Machine-learning estimates, not calculations

At the surrogate HSE06 level, Li substituting for La next to interstitial O in hexagonal La2O3 (P-3m1) (remark: shallow levels aren't counted) shows a E_C − ε(0/-2) of 3.78 eV.
According to ML-predicted HSE06, interstitial C next to interstitial Li in diamond cubic Si (Fd-3m) (remark: shallow levels aren't counted) has a position of the 0/-1 level above the VBM of 1.05 eV.
At the ML-predicted HSE06 level, the Nb_Zr-Zn_Zr pair in monoclinic ZrO2 (P21/c) shows a fixed-charge binding energy (q = -1) of 0.63 eV.
According to ML-predicted HSE06, a V_Si vacancy beside an Al_Si substitution in α-quartz SiO2 (remark: shallow levels aren't counted) has a transition level above valence band (+1/0) of 0.8 eV.
According to ML-HSE06, the 1NN complex of interstitial O with the Li interstitial in beta-Ga2O3 (C2/m) has a complex binding energy with E_F at the conduction band's bottom of 1.68 eV.
According to estimated HSE06, O at an interstitial site with Sc occupying one Si site as its nearest neighbour in 4H-SiC has a binding energy (positive if they attract) (between neutral defects) of 1.33 eV.
At the ML-HSE06 level, a complex of vanadium at an interstitial site and N at an interstitial site in monoclinic HfO2 (#14) shows a binding energy Eb (positive means attraction) for N_i^3- + vanadium_i^+ ⇌ (N_i–vanadium_i)^2- of 1.56 eV.
At the estimated HSE06 level, La in place of one Zr atom beside substitutional Ca on the Zr sublattice in HfZrO4 (Pc) (an ordered alloy) (remark: shallow levels aren't counted) shows a transition level above valence band (+1/0) of 0.63 eV.
At the ML-HSE06 level, a nearest-neighbor pair of a manganese interstitial and substitutional silicon on the yttrium sublattice in C-type Y2O3 (remark: shallow levels aren't counted) shows a ε(+4/+3) measured down from the conduction band edge of 4.09 eV.
At the ML-hybrid DFT (HSE06) level, the complex formed by a vanadium interstitial defect and indium-site aluminum in InGaZnO₄ (indium gallium zinc oxide) (P2/m) (chemically ordered alloy) shows an association energy ((Al_{In}-vanadiumᵢ)× from Al_{In}× + vanadiumᵢ×, isolated defects minus complex) of 0.33 eV.
At the surrogate HSE06 level, B on Al's site next to interstitial O in alpha-Al2O3 (R-3c) shows a binding energy, neutral complex from neutral partners of 0.95 eV.
At the ML-predicted r2SCAN level, vacancy-mediated Se diffusion in Ge (Fd-3m) (diamond-cubic, on Ge's site, paired with a vacancy of Ge, charge 0) shows a migration barrier of 1.39 eV.